Output of a DFT surrogate for possibly hypothetical materials (not simulated directly)

We ran ML-DFT-r2SCAN on a-Al₂O₃ with an AlIn metal gate, with 4.5 O/nm² at the interface (remark: a learned potential made the glass; this method failed a lab check) and found that its effective work function (EWF) is 3.95 eV.
We ran ML-DFT-r2SCAN on a-ZrO₂ with a crystalline NbMgC₂ metal gate (remark: a learned potential made the glass) and found that its unrelaxed work of adhesion is 3.30 J m⁻².
When a dilute P solute in cubic Ir in #225 is calculated with ML-DFT-r2SCAN, the impurity solution energy relative to its pure element is 1.24 eV.
When the (001) surface plane of monoclinic Cu₆Pd₃Ga in #11 is calculated with an ML model of the study of adsorption in HSE06 (starting from r2SCAN's structures), the energy of adsorption of OH from the Heyd–Scuseria–Ernzerhof (HSE06) functional is 0.15 eV.
We ran ML-r2SCAN+rVV10 on Pnma PrScO3(101) on P21/c Ba3As14(011) (remark: this method failed a lab check) and found that its work of separation is 0.75 J m⁻².
When the ZrIr₃–AlP(001) interface is calculated with ML-DFT-r2SCAN, the interfacial energy is 0.54 J m⁻².
We ran ML-DFT-r2SCAN on a neutral Rh vacancy in SnFeRh4S8 in F-43m (Rh-rich) and found that its formation energy E_f is 1.87 eV.
We ran ML-DFT-r2SCAN on orthorhombic LaCuZn₃ in #63 and found that its bulk modulus K is 77 GPa.